Learned estimates of DFT results (not simulated directly):

With ML-DFT-r2SCAN, we obtain for a (110)-oriented Ca1 Ni1 O4 Sn1 surface [Imma] an IP of 4.54 eV.

With an ML model of a dielectric-dependent hybrid + spin-orbit coupling, we obtain for BiAlO3/BaTiO3 on LaScO3(001) (remark: this method failed a lab check) a CBO (BaTiO₃ − BiAlO₃) of 0.13 eV.

Calculations on a (310)-oriented Fe1 Mo4 surface [I4/m] with ML-DFT-r2SCAN yield an electron work function of 4.41 eV.

Calculations on Nb in hcp Co at 800 K with ML-DFT-r2SCAN yield a Gibbs free energy of grain boundary segregation of -0.48 eV.

With ML-HSE06 on a learned potential's paths, we obtain for v_O migration in Gd9 K3 O24 Sc2 Sr6 [P1̄] (ion charge: -2, path: the easiest) an activation energy for migration of 0.99 eV.

With ML-DFT-r2SCAN, we obtain for Ta3Si4 [I-43d] an orientation-averaged linear expansion coefficient α(300 K) of 7.7 ×10⁻⁶ K⁻¹.

With ML-DFT-HSE06, we obtain for glassy Si₀.₅Ti₀.₄₄Y₀.₀₆O₁.₉₇ (remark: a learned potential made the glass) an estimated band gap including tail states of 4.47 eV.

Calculations on Mo7Cu10 [Cmce] with ML-r2SCAN, quasi-harmonic to first order yield an average linear CTE at room temperature (r2SCAN) of 10.2 ×10⁻⁶ K⁻¹.

Calculations on Cu3 Sc3 Zr2 [P6̄2m] with ML-DFT-r2SCAN yield a plasma frequency of 2.63 eV.

Calculations on P6₃/mmc cobalt(101̄1) on P2₁/m PbTi₃O₇(001) with ML-r2SCAN+rVV10 with HSE06 band edges (remark: this method failed a lab check) yield an n-type barrier height of 0.88 eV.

With ML-DFT-r2SCAN, we obtain for zirconia with a SnSr overlayer (remark: a learned potential made the glass) a work of separation W_sep without relaxation of 2.02 J m-2.

Calculations on zinc telluride (110) contacted by zirconium carbide with ML-DFT-r2SCAN yield an interfacial energy of 0.57 J m-2.

Calculations on the AlₓGa₁₋ₓAs (x = 0.25)/Si₁₋ₓGeₓ (x = 0.90625) heterojunction, strained to In₀.₀₆₂₅Ga₀.₉₃₇₅As (001) with ML-HSE06 + spin-orbit coupling (remark: this method failed a lab check) yield a CBO (Si₀.₀₉₃₇₅Ge₀.₉₀₆₂₅ − Al₀.₂₅Ga₀.₇₅As) of -0.16 eV.

With ML-r2SCAN+rVV10, we obtain for single-layer indium monoselenide on a rhodium(111) electrode an ideal work of separation (unrelaxed) of 1.19 J m-2.

Calculations on glassy Al₀.₄₃Zr₀.₃₅Ti₀.₂₂O₁.₇₈ with ML-r2SCAN with HSE06's shift (remark: a learned potential made the glass; this method failed a lab check) yield an estimated Tauc optical gap of 4.39 eV.

With ML-r2SCAN+rVV10, we obtain for platinum(111)/CrB-structured vanadium monoboride (111) (remark: this method failed a lab check) an interface separation energy of 4.81 J m-2.

With ML-DFT-r2SCAN, we obtain for K2 S4 Si1 [C2/m] a valence-band hole effective mass of 1.82 m_e.

Calculations on amorphous As82Y18 oxide with an ML model of a learned potential yield a density of 3.82 g/cm3.

Calculations on Ce3Mg8Ga3Cu12 [Pm-3n] with ML-DFT-r2SCAN yield an estimated bandgap energy of 0.00 eV.

Calculations on the W host with Zn solute at T = 700 K with ML-DFT-r2SCAN yield a Gibbs free energy of grain boundary segregation of -0.90 eV.

With ML-HSE06 + spin-orbit coupling, we obtain for the Si₁₋ₓGeₓ (x = 0.53125)/Si₁₋ₓGeₓ (x = 0.78125) heterojunction, strained to AlAs (001) (remark: this method failed a lab check) a VBO (Si₀.₄₆₈₇₅Ge₀.₅₃₁₂₅ − Si₀.₂₁₈₇₅Ge₀.₇₈₁₂₅) of -0.15 eV.

With ML-r2SCAN+rVV10, we obtain for Tm4Mg2BeRh2S12 [R3m] (remark: 4f levels left out) an estimated bandgap energy of 1.27 eV.

Calculations on non-crystalline Co₀.₆₉B₀.₂₆Ge₀.₀₅ with ML-DFT-r2SCAN (remark: a learned potential made the glass) yield a density of 8.20 g/cm3.

Calculations on the neutral v_Sr defect in O9 Si4 Sr1 [P6̄c2] (Sr-rich) with ML-DFT-r2SCAN yield a formation enthalpy of 11.31 eV.

Calculations on Al1 Mg1 Y2 [P4/mmm] with ML-DFT-r2SCAN yield an E_form of -0.27 eV/atom.

With ML-HSE06+D3, we obtain for ordered Na₀.₇₅Li₀.₂₅LaS₂ [R3̄m] an E_form of -2.03 eV/atom.

With an ML model of a dielectric-dependent hybrid + spin-orbit coupling, we obtain for the β-Al₁.₂₅In₀.₂₅Ga₀.₅O₃/β-(AlₓGa₁₋ₓ)₂O₃ (x = 0.625) heterojunction, strained to β-AlIn₀.₂₅Ga₀.₇₅O₃ (2̄01) (remark: this method failed a lab check) a VBO (β-Al₁.₂₅In₀.₂₅Ga₀.₅O₃ − β-Al₁.₂₅Ga₀.₇₅O₃) of 0.19 eV.

Calculations on Cs1 Ho1 O2 [I4₁/amd] (temperature: 300) with ML-DFT-r2SCAN yield an average lattice thermal conductivity κL at room temperature without isotope scattering (Boltzmann transport equation, r2SCAN) of 4.6 W/(m K).

Calculations on InGaP₂(001) contacted by Sc₃CoC₄ with ML-DFT-r2SCAN yield an interfacial energy of -0.47 J m-2.

With ML-DFT-r2SCAN, we obtain for a (010)-oriented Al3 In2 P3 S3 surface [Pmm2] a DFT-r2SCAN adsorption energy of atomic oxygen of 0.70 eV.

With ML-r2SCAN and r2SCAN+rVV10, we obtain for As1 F1 S1 [P2₁/m] a low-frequency dielectric constant of 6.54.

Calculations on Hf2RhY2 [P2/m] with ML-DFT-r2SCAN yield a plasma frequency of 2.37 eV.